Crystal  Symmetry  Theory  Universal elastic anisotropy index
Na3Ce3InS8  No. 166  ML-r2SCAN+rVV10  0.59
Sc2NiRh  No. 123  ML-r2SCAN  0.085
Y3Sc5AlIn3  No. 99  ML-r2SCAN  1.36
Sc4Ga3Sn  No. 25  ML-r2SCAN  0.84
YPd7Ge2  No. 139  ML-r2SCAN  0.46
CaPdBN  No. 129  ML-r2SCAN  0.47
Hf4AuMnN2  P-6m2  ML-r2SCAN  0.102
Au4IrIn  No. 65  ML-r2SCAN  1.87
MnSbSe  No. 31  ML-r2SCAN  0.46
InBi2AlS6  No. 15  ML-r2SCAN  1.06
Pd9Al2Au  No. 123  ML-r2SCAN  2.43
Nb3Ru4Al  No. 160  ML-r2SCAN  0.133
Ba6OSe3S2  C2/m  ML-r2SCAN+rVV10  0.84
Mn7Al3Pt4  No. 199  ML-r2SCAN  0.38
SrRh5  P6/mmm  ML-r2SCAN  0.202
La3Ca2Pd2Si4  No. 8  ML-r2SCAN  0.274
Sm3Rh4  No. 148  ML-r2SCAN  0.46
NaCd13  Fm-3c  ML-r2SCAN  0.156
ScIr2Si2  No. 129  ML-r2SCAN  0.218
Al3Ag  No. 12  ML-r2SCAN  0.51
Nb4MnPt5  No. 123  ML-r2SCAN  0.81
In2FeSn2  No. 12  ML-r2SCAN  1.28
Mg5Se4O  No. 71  ML-r2SCAN  0.079
V2TeS8  No. 97  ML-r2SCAN+rVV10  10.4